Properties predicted by machine learning for known or invented materials (not simulated directly).

Bi25FeO39 (space group #146) by ML-HSE06 hybrid DFT → electronic part of the relative permittivity (ε_el) 5.56
Sr3Y2Ca2PtO10 (space group #12) by ML-HSE06 hybrid DFT → electronic part of the relative permittivity (ε_el) 3.80
SnVF7 (space group #11) by ML-r2SCAN meta-GGA → electronic part of the relative permittivity (ε_el) 2.88
YAlSiO5 (space group #58) by ML-HSE06, on the structure from r²SCAN+U → electronic part of the relative permittivity (ε_el) 3.01
K3GaSiO5 (space group #33) by ML-r2SCAN meta-GGA → electronic part of the relative permittivity (ε_el) 2.57
BaMn4O8 (space group #12) by ML-HSE06 hybrid DFT → electronic part of the relative permittivity (ε_el) 4.24
BaZn2O3 (space group #71) by ML-r2SCAN meta-GGA → r2SCAN-calculated ε_inf 4.41
EuGdCl5 (space group C2/c) by ML-HSE06 hybrid DFT → electronic part of the relative permittivity (ε_el) 3.36
NaSrAs3O9 (space group #2) by ML-r2SCAN meta-GGA → r2SCAN-calculated ε_inf 2.82
Ca2GeSbAs (space group #2) by ML-r2SCAN meta-GGA → r2SCAN-calculated ε_inf 11.9
NaLiGdTlZnSe5 (space group #1) by ML-r2SCAN meta-GGA → electronic part of the relative permittivity (ε_el) 6.97
Mg2OS (space group Pmmn) by ML-PBE0 → electronic part of the relative permittivity (ε_el) 4.07
MgNiSiO4 (space group #74) by ML-HSE06 hybrid DFT → electronic part of the relative permittivity (ε_el) 3.31
Cs2MnO4 (space group #62) by ML-r²SCAN+U and HSE06 → electronic part of the relative permittivity (ε_el) 2.91
NaSbP2S6 (space group P21/c) by ML-HSE06 hybrid DFT → electronic part of the relative permittivity (ε_el) 5.64
Sc2GaO4 (space group #45) by ML-HSE06 hybrid DFT → electronic part of the relative permittivity (ε_el) 4.26
HgZnBe2S4 (space group I-42m) by ML-r2SCAN meta-GGA → electronic part of the relative permittivity (ε_el) 5.88
ordered Ba0.5Sr0.5Se0.5S0.5 (space group #160) by ML-HSE06 hybrid DFT → electronic part of the relative permittivity (ε_el) 4.48
SrPdIrO6 (space group #163) by ML-r²SCAN and HSE06 → electronic part of the relative permittivity (ε_el) 6.50
LuAl3O6 (space group P63/m) by ML-HSE06 hybrid DFT → electronic part of the relative permittivity (ε_el) 3.14
Ba6LuMo5O21 (space group P3) by ML-r2SCAN meta-GGA → r2SCAN-calculated ε_inf 5.13
BeBiGaSe4 (space group #82) by ML-r²SCAN and r²SCAN+rVV10 → electronic part of the relative permittivity (ε_el) 8.5
K2LiAs3O9 (space group #201) by ML-HSE06 hybrid DFT → electronic part of the relative permittivity (ε_el) 2.72
CsAlSi4Te10 (space group #82) by ML-r2SCAN meta-GGA → r2SCAN-calculated ε_inf 5.27